Estimates for ideal, clean interfaces

| Crystal | Method | Work of separation [J/m²] |
|---|---|---|
| P4132 Ta3Al2C(110) on Pm-3n W(110) | estimated r2SCAN+rVV10 | 5.58 |
| R3m NiS(11-20) on P63/m Nb3Se4(10-10) | estimated r2SCAN+rVV10 | 1.45 |